Surrogate-model predictions

Compound & Theory & Remark & Work of separation [J/m²] \\
\hline
perovskite CaSnO$_3$(010)/cubic SrTiO$_3$(110) & ML-predicted r2SCAN+rVV10 & - & 1.9 \\
Mg(0001) on Al2O3(100) (β-gallia structure) & ML-predicted r2SCAN+rVV10 & this method failed a lab check: a work of adhesion's change between two substrates & 0.33 \\
orthorhombic AuSn$_4$(010)/cubic BAs(100) & ML-predicted r2SCAN+rVV10 & this method failed a lab check: work of separation & 1.67 \\
body-centered tetragonal In(101)/cubic RhSi(111) & ML-predicted r2SCAN+rVV10 & - & 2.53 \\
BiOCl(001) (matlockite structure)/Al(111) interface & ML-predicted r2SCAN+rVV10 & this method failed a lab check: a work of adhesion's change between two substrates & 0.32 \\
monoclinic La$_2$Si$_2$O$_7$(001)/monoclinic Al$_2$O$_3$(100) & ML-predicted r2SCAN+rVV10 & - & 0.99 \\
R-3m PtTe(0001) on I41/amd ScPO4(100) & ML-predicted r2SCAN+rVV10 & this method failed a lab check: work of separation & 0.32 \\
Im-3m Ta(110) on P6/mmm NbAu2(10-11) & ML-predicted r2SCAN+rVV10 & - & 4.73 \\
orthorhombic HfSi$_2$(021)/orthorhombic Bi$_2$GeO$_5$(110) & ML-predicted r2SCAN+rVV10 & this method failed a lab check: work of separation & 1.16 \\
cubic ScPt$_3$(111)/hexagonal Ru(0001) & ML-predicted r2SCAN+rVV10 & - & 4.33 \\
ferroelectric orthorhombic ZrO$_2$(100)/tetragonal K$_2$PdCl$_4$(001) & ML-predicted r2SCAN+rVV10 & - & 0.26 \\
B2 HoMg(110)/tetragonal CuGaS$_2$(103) & ML-predicted r2SCAN+rVV10 & this method failed a lab check: work of separation & 2.47 \\